Estimated by a model fitted to DFT

We ran surrogate r2SCAN+rVV10 on a tantalum nitride (11-20) (P-6m2)/SrCaGe(100) junction (remark: this method failed a lab check: work of separation) and found that its work of separation per unit area is 1.8 J/m2.